Estimates for ideal, clean interfaces

formula  method  remark  W_sep [J/m²]
titanium monoboride (101) (Pnma)/NbIr(110) (P4/mmm) interface  estimated r²SCAN+rVV10  -  4.9
PtSn(10-10) (P6_3/mmc)/lead chlorofluoride (001) (P4/nmm) interface  estimated r²SCAN+rVV10  this method failed a lab check: work of separation  0.3
scandium digermanide (021) (Cmcm)/dicobalt boride (211) (I4/mcm) interface  estimated r²SCAN+rVV10  -  3
Fm-3m TbTe(100) on P63/mmc Cd(0001)  estimated r²SCAN+rVV10  -  0.8
Im-3m Fe(110) on P63/mmc Pm(0001)  estimated r²SCAN+rVV10  -  3.4
hafnium carbide (100) (Fm-3m)/nickel antimonide (0001) (P6_3/mmc) interface  estimated r²SCAN+rVV10  -  3
I4/mmm TiH2(101) on C2/m Ni3Sn4(100)  estimated r²SCAN+rVV10  -  2.3
Fd-3m ZrW2(111) on Pm-3m TmIn3(111)  estimated r²SCAN+rVV10  -  3.7
hafnium nitride (100) (Fm-3m)/thallium hexachloroplatinate (100) (Fm-3m) interface  estimated r²SCAN+rVV10  this method failed a lab check: work of separation  1
titanium aluminide (101) (P4/mmm)/dicobalt boride (101) (I4/mcm) interface  estimated r²SCAN+rVV10  -  4.8
Pd2Ge(10-10) (P-62m)/Ti9Se2(010) (Pbam) interface  estimated r²SCAN+rVV10  -  3.1
ZrRu(110) (Pm-3m)/ruthenium(0001) (P6_3/mmc) interface  estimated r²SCAN+rVV10  -  4.7
gallium oxide (01-12) (R-3c)/thallium fluoride (100) (Pbcm) interface  estimated r²SCAN+rVV10  -  0.5
C2/m Hf2Te(001) on P63/mmc LiO(10-12)  estimated r²SCAN+rVV10  this method failed a lab check: work of separation  3.3
Pna21 ZnGeN2(100) on R-3m B6As(01-12)  estimated r²SCAN+rVV10  -  3.5
F-43m VFeSb(110) on I-42d CuAlTe2(110)  estimated r²SCAN+rVV10  -  2
Im-3m Fe(111) on Pm-3n Mo3Si(111)  estimated r²SCAN+rVV10  -  5.3
aluminum diboride (0001) (P6/mmm)/titanium disilicide (111) (Fddd) interface  estimated r²SCAN+rVV10  -  1.9
Pnma GeSe(100) on Fm-3m KBr(100)  estimated r²SCAN+rVV10  -  0.3
Fm-3m TiC(100) on Pm-3m KZnF3(100)  estimated r²SCAN+rVV10  this method failed a lab check: work of separation  1.2
ruthenium(10-11) (P6_3/mmc)/niobium phosphide (101) (I4_1md) interface  estimated r²SCAN+rVV10  -  4.9
Fm-3m YSe(100) on I4/mcm Hf2Si(001)  estimated r²SCAN+rVV10  -  2
P213 RhSi(110) on R-3m AgScO2(01-12)  estimated r²SCAN+rVV10  this method failed a lab check: work of separation  1.5
I4/mcm Mo5Ge3(101) on P4/ncc Sr3SiO5(110)  estimated r²SCAN+rVV10  this method failed a lab check: work of separation  1.4
aluminum(100) (Fm-3m)/calcium orthostannate (010) (Pbam) interface  estimated r²SCAN+rVV10  this method failed a lab check: work of separation  2.2
Hf2Ge(101) (I4/mcm)/ytterbium(111) (Fm-3m) interface  estimated r²SCAN+rVV10  -  2.1
Al5C3N(0001) (P6_3/mmc)/barium magnesium fluoride (010) (Cmc2_1) interface  estimated r²SCAN+rVV10  -  0.6
Ti-ended titanium aluminum carbide 312 (0001) (312 MAX type) with a beryllium(0001) overlayer  estimated r²SCAN+rVV10  this method has passed no lab check, and failed one on pairs that react  4.3
Nb4N5(100) (I4/m)/vanadium(100) (Im-3m) interface  estimated r²SCAN+rVV10  -  4.8
yttrium tetraboride (001) (P4/mbm)/tantalum nitride (100) (Fm-3m) interface  estimated r²SCAN+rVV10  -  2.3
HgIn(11-20) (R-3m)/titanium dioxide (100) (P4_2/mnm) interface  estimated r²SCAN+rVV10  this method failed a lab check: work of separation  0.7
terbium arsenate (100) (I4_1/amd)/copper gallium diselenide (110) (I-42d) interface  estimated r²SCAN+rVV10  -  0.5